Approximate values from a learned model for materials that may not exist (not first-principles results).

1. BaAl2(O2)3 in P-1: ML-HSE06 hybrid DFT estimated band gap 5.4 eV
2. amorphous Sb37Pb63: ML-r2SCAN with HSE06's shift (remark: a learned potential made the glass; this method failed a lab check) estimated Tauc gap 0.8 eV
3. BiVSiO6 in Pc, Si_V: ML-r2SCAN with HSE06 band edges (remark: further charges may be stable) transition level above valence band (+1/0) 0.5 eV
4. NbN(10-11) (P-6m2)/MgGeP2(110) (I-42d) interface: ML-r2SCAN+rVV10 (remark: this method failed a lab check) work of separation 2.9 J/m²
5. Ta3Be4Si2 in P4/m: ML-r2SCAN meta-GGA resistivity at 300 K 21 μΩ cm
6. Ag–Si glass (87 at.% Ag and 13 at.% Si): ML-r2SCAN with HSE06's shift (remark: a learned potential made the glass; this method failed a lab check) estimated Tauc gap 2.0 eV
7. NaCl(100) (Fm-3m)/BaBr2(001) (Pnma) interface: ML-r2SCAN+rVV10 with HSE06 band edges valence offset (film less substrate) -1.2 eV
8. SiSe2 in I-42d, Si_Se, in the growth that favours it most: ML-r2SCAN with HSE06 band edges (remark: further charges may be stable) formation energy with Fermi level in mid gap 2.3 eV
9. Cs2(SH)(SeH) in P42/m: ML-r2SCAN+rVV10 shear modulus 6 GPa
10. CsNaCdSe2 in C2: ML-r2SCAN+rVV10 hole mass 1.5 m_e
11. Ca3SbS6 in R-3, single Ca ↔ Sb site swap, charge: 0: ML-r2SCAN meta-GGA energy to exchange two nearby atoms 1.1 eV
12. SrLa3In2 in Pmm2: ML-r2SCAN meta-GGA formation energy -0.5 eV/atom
13. Ta12O29 in C2/m: ML-r2SCAN meta-GGA shear modulus 71 GPa
14. Sc2Pt2Zn3 in C2/m: ML-DFT (PBEsol) resistivity at 300 K 26 μΩ cm
15. (0001) HgFe3Te4 surface in P-3m1: ML-r2SCAN+rVV10 surface energy 0.2 J/m2
16. GaN channel with an amorphous Ga0.7Ta0.3O1.8 dielectric: ML-r2SCAN with hybrid band edges (remark: a learned potential made the glass; this method failed a lab check) electron barrier 1.3 eV
17. RuB2(210)–Re(0001) interface: ML-r2SCAN+rVV10 (remark: this method failed a lab check) work of separation 4.4 J/m²
18. K2Sc3Te4Se in P-6m2: ML-HSEsol estimated band gap 0.0 eV
19. GaAl2N3 in Cc, Zn_Al, in the growth that favours it most: ML-r2SCAN with HSE06 band edges (remark: further charges may be stable) formation energy with Fermi level in mid gap 1.4 eV
20. Cs2S3 in Cmc21: ML-r2SCAN+rVV10 (remark: without LO-TO splitting) highest zone-center phonon 472 cm-1
21. La-terminated La2SiO5(010)–RuAl(110) interface: ML-r2SCAN+rVV10 (remark: this method failed a lab check) work of separation 1.1 J/m²
22. Al3Ga6Sn3Ir4Rh8 in C2/m: ML-r2SCAN meta-GGA (remark: without LO-TO splitting) highest zone-center phonon 336 cm-1
23. Nb2AlC(0001) (P63/mmc)/Ti3Al(0001) (P63/mmc) interface: ML-r2SCAN+rVV10 (remark: this method failed a lab check) work of separation 5.0 J/m²
24. Mg2WIr2Cu in P4/mmm: ML-r2SCAN meta-GGA resistivity at 300 K 10 μΩ cm
25. Dy5Si4Ag3Sb6Au2 in P-6m2: ML-r2SCAN+rVV10 (remark: 4f levels left out) estimated band gap 0.0 eV
26. CaB2O4 in C2/c: ML-r2SCAN meta-GGA hole mass 4 m_e
27. SiSeS in P21/c, P_Si, in the growth that favours it most: ML-r2SCAN+rVV10 with HSE06 band edges (remark: further charges may be stable) formation energy with Fermi level in mid gap 1.0 eV
28. NaBiOS in Pca21: ML-HSE06 hybrid DFT estimated band gap 1.9 eV
29. YMnGeO5 in P-3m1: ML-HSE06 hybrid DFT estimated band gap 3.0 eV
30. (40-1) Mo2Sn3 surface in C2/m: ML-r2SCAN meta-GGA work function 4.4 eV
31. LiLa2CrO6 in R-3, at 300 K: ML-r2SCAN+U isotopically pure lattice thermal conductivity 2.0 W/(m K)
32. LaIn2 in Fd-3m: ML-r2SCAN meta-GGA formation energy -0.6 eV/atom